Estimates for ideal, clean interfaces

1. tetragonal NbPd3(112) grown on trigonal SnS2(0001): ML-estimated r2SCAN+rVV10 (remark: this method failed a lab check: work of separation) interface separation energy 1.8 J/m2
2. orthorhombic RuB2(100) grown on hexagonal Sc5Si3(0001): ML-estimated r2SCAN+rVV10 interface separation energy 3.4 J/m2